| formula | method | remark | result |
|---|---|---|---|
| interface between V(110) and Mo2C(110) | ML-r2SCAN+rVV10 | this method failed a lab check | work of separation 5.2 J/m² |
| interface between NbIr and Si(110) | ML-r2SCAN | - | interface energy 0.1 J/m² |